Neural-network predictions for real and hypothetical materials:

[ML-r²SCAN+rVV10] amorphous Al0.75La0.13Si0.12O0.72N0.56 (remark: a learned potential made the glass): Young's modulus = 159 GPa
[ML-DFT (r2SCAN)] MnPd4PtAu4 (010) surface in Cmmm: surface energy = 1.18 J/m2
[ML-hybrid DFT (HSE06)] Li2LaNpF10 in P212121: electronic permittivity = 2.38
[ML-HSE06 with spin–orbit coupling] In0.5Ga0.5As0.0625Sb0.9375/InAs heterojunction, pseudomorphic on InP(001) (remark: this method failed a lab check): hole barrier from the first layer into the second = 0.85 eV
[ML-r²SCAN+rVV10] C11H15ClN2O2 in P21/m: electron effective mass = 5.7 m_e
[ML-DFT (r2SCAN)] NaBe2InS4 in Pmn21, (110) surface, from the bulk band edges: ionization potential = 5.94 eV
[ML-r²SCAN+rVV10 with HSE06 band edges] Fm-3m Co(110) on I-42m Cu2ZnSiTe4(001) (remark: this method failed a lab check): electron barrier = 0.58 eV
[ML-DFT (r2SCAN)] Cu2LaAl3Ti2O12 in I41/acd: shear modulus = 90 GPa
[ML-DFT (r2SCAN)] AuCo3Ge4 in R3: formation energy = 0.05 eV/atom
[ML-hybrid DFT (HSE06)] ZnGe2O5 (110) surface in P-1, from the bulk band edges: ionization potential = 8.56 eV
[ML-DFT (r2SCAN)] ordered Mg0.75Hg0.25Sc2S4 in P-4m2: shear modulus = 28.3 GPa
[ML-r²SCAN+rVV10] ordered Hg0.25Cd0.5Zn0.25Se in I-42m: bulk modulus = 57 GPa
[ML-r²SCAN+rVV10] amorphous Ga76S18Sn6 (remark: a learned potential made the glass): density = 5.11 g/cm³
[ML-r²SCAN+rVV10] cuprite Cu2O (110) covered by α-Al (110), fit 2 (remark: this method failed a lab check): work of separation = 2.57 J/m²
[ML-DFT (r2SCAN)] Ca4LuNb4Bi3O20 in I4/mmm, (110) surface: ionization potential = 5.88 eV
[ML-r²SCAN+D4] Sr2HgP2 (112) surface in I4/mmm: ionization potential = 3.54 eV
[ML-HSE06 with spin–orbit coupling] In0.8125Al0.1875As0.4375P0.5625/GaAs on InP(001) (remark: this method failed a lab check): hole barrier from the first layer into the second = -0.48 eV
[ML-DFT (r2SCAN)] H in Pt at 900 K: free energy of segregation to grain boundaries = -0.11 eV
[ML-r²SCAN+rVV10] Lu3BiS2 in P-3m1: shear modulus = 47.9 GPa
[ML-HSE06 with spin–orbit coupling] GaAs/GaAs0.9375Sb0.0625 heterojunction, pseudomorphic on GaP(001) (remark: this method failed a lab check): hole barrier from the first layer into the second = -0.14 eV
[ML-DFT (r2SCAN)] Y5Ti3 in P4/mmm: bulk modulus = 49.7 GPa
[ML-r²SCAN+rVV10 with HSE06 band edges] AgAlTeSe in I212121, Sr on Ag's site (remark: further charges may be stable): transition level above valence band (+1/0) = 2.02 eV
[ML-r²SCAN+U] KNi2IO6 in R-3, (0001) surface: ionization potential = 3.88 eV
[ML-r²SCAN+rVV10] SrCaSbF (102) surface in P4/nmm, from the bulk band edges: ionization potential = 3.57 eV
[ML-r²SCAN, quasi-harmonic to first order] Zr18GaNiRh17W3 in P31m: mean linear thermal expansion at 300 K by r2SCAN = 7.9 10⁻⁶/K
[ML-hybrid DFT (HSE06)] amorphous Ge–Ti–O–N (23.4 at.% Ge, 12.1 at.% Ti, 51.6 at.% O and 12.9 at.% N) (remark: a learned potential made the glass): predicted gap with tail states = 3.39 eV
[ML-r²SCAN+rVV10] Na2In2Pd2SeBr10 in P-1: formation energy = -0.93 eV/atom
[ML-DFT (r2SCAN)] TaSbNiPt in Pmmm: bulk modulus = 174 GPa
[ML-r²SCAN+rVV10 with HSE06 band edges] Sb (0001) in contact with V2O5 (001) (shcherbinaite type): electron barrier = 0.54 eV
[ML-hybrid DFT (HSE06)] Zn2SnO4 in Cmmm, Ni-for-Sn substitution (Ni_Sn) (remark: further charges may be stable): transition level above valence band (0/-1) = 0.63 eV
[ML-r²SCAN+rVV10] K2CaYbSb2 in P-4m2: formation energy = -0.96 eV/atom
[an ML model of a dielectric-dependent hybrid with spin–orbit coupling] β-In0.5Ga1.5O3/β-Al0.25In0.5Ga1.25O3 heterojunction, pseudomorphic on β-AlGaO3(010) (remark: this method failed a lab check): electron barrier from the first layer into the second = 0.21 eV